the a-SiO2/a-HfO2 heterostructure with a ternary oxide interlayer of 75 cation% Tl and 25 cation% Ti was studied in ML-r2SCAN (remark: a learned potential made the glass; this method failed a lab check; the HfO2 is largely crystalline), where its threshold shift equals -0.995 V.